Note: every value here is a machine-learned estimate of the named method's result; none was calculated or measured. Some random noise has been added.

Entry for the In(101)/corundum-type Al2O3(0001) interface with a sheet density of 6.4e14 S atoms per cm² (remark: this method failed a lab check: a work of adhesion's change between two substrates): ML-r2SCAN+rVV10 work of separation (relaxed separated slabs minus the joined interface, per unit area, with the impurity on its preferred side) = 1.0 J/m².
[ML-HSE06] The binding energy (separated minus paired, all defects neutral) for interstitial S captured by the Se monovacancy in zinc-blende ZnSe is about 6.3 eV.
Evaluating the film-substrate work of separation (including relaxation, with the impurity remaining on the surface where it is more stable) for rock salt-type TaN(001) coated with W(110), with H at a coverage of 0.93 ML at the boundary (remark: not checked against measurements) with ML-r2SCAN gives 1.47 J/m2.
The table lists the ML-r2SCAN+rVV10 relaxed separation work for Cr(110) on PbWO4(101) (scheelite structure) with 3/4 ML of C between them (remark: this method failed a lab check: a work of adhesion's change between two substrates) as 0.4 J/m².
The ML-r2SCAN prediction for the relaxed work of separation of Si3N4(10-10) (β-silicon nitride structure) coated with Ru(0001), with C at a coverage of 3/4 ML at the boundary (remark: not checked against measurements) is 2.19 J/m2.
What does ML-r2SCAN+rVV10 give for the relaxed separation energy per unit area of Cu(001) on V2C(111) (ζ-Fe2N structure) with C at an areal density of 10.1 nm^-2 between them (remark: this method has passed no lab check, and failed one on pairs that react)? about 2.63 J/m2.
For a vacancy left by a missing O atom directly beside the Ba-on-Si substitution in hafnon, HfSiO4, the pair dissociation energy (energy needed to split the neutral pair into isolated neutral defects) at the ML-HSE06 level of theory is 8.80 eV.
Within the ML-HSE06 approximation, the binding energy (cost of moving the two defects far apart, all species neutral) for the Cr_i defect as a nearest neighbour of an interstitial H atom in germanium takes the value about 1.6 eV.
Result for Ca occupying one Si site next to one Zn atom in place of a host Si atom in silicon (remark: all defects neutral), ML-HSE06 level, pairwise binding energy: 2.0 eV.
For the association energy (energy released on pairing, with all species neutral) for the Fe interstitial and a single F interstitial side by side in germanium, the ML-HSE06 value is 0.90 eV.
This section concerns a complex of As on the Se sublattice and the Au adatom at nearest-neighbour separation in monolayer WSe2, whose binding energy (separated minus paired, all defects neutral) in ML-HSE06 is about 2.2 eV.
The predicted relaxed separation energy per unit area for In(101) on La-ended X1 oxyorthosilicate-type La2SiO5(010) with H at 0.83 monolayer coverage between them (remark: this method failed a lab check: a work of adhesion's change between two substrates), using ML-r2SCAN+rVV10, is 0.46 J/m2.
Turning to Zr at an interstitial site paired with substitutional O on the Sb site at nearest-neighbour distance in zinc-blende GaSb, the ML-HSE06 pair binding energy (neutral charge states, negative if unbound) amounts to about 2.3 eV.
Evaluating the segregation energy for an extra Ta atom between lattice sites at the interface of Mo on Si(111) (remark: an idealized interface) with ML-r2SCAN gives -3.1 eV.
The value we adopt for the ML-HSE06 binding energy of the added interstitial of the Zn3V complex in silicon with Ti at an interstitial site attached (remark: all defects neutral) is 1.8 eV.
For a system consisting of one N atom in an interstitial position added to a single Ga3V defect in germanium (remark: all defects neutral), the ML-HSE06 stepwise interstitial binding energy is 4.87 eV.
